Output of a DFT surrogate (not calculations).

## Sc18Co8Ga4GeSi in P4/mmm
ML-r²SCAN results
plasma energy: 2.16 eV

## cubic TiMnOsAl in F$\bar{4}$3m
ML-r²SCAN+rVV10 results
plasma energy: 3.07 eV

## In5GeBi in P4/mmm
ML-r²SCAN results
plasma energy: 7.09 eV

## cubic Ca$_{4}$IrZn$_{12}$ in Im$\bar{3}$m
ML-r²SCAN results
plasma energy: 4.05 eV

## triclinic Sc$_{2}$Cr$_{8}$CoMoIr in P$\bar{1}$
ML-r²SCAN results
plasma energy: 1.91 eV

## Ti7Mn8CrRh16 in I-42m
ML-r²SCAN results
plasma energy: 2.77 eV

## hexagonal CaIr$_{6}$Ga$_{4}$ in P$\bar{6}$m2
ML-r²SCAN results
plasma energy: 3.40 eV

## orthorhombic YLa$_{2}$Pd$_{2}$ in Cmc2$_{1}$
ML-r²SCAN results
plasma energy: 2.16 eV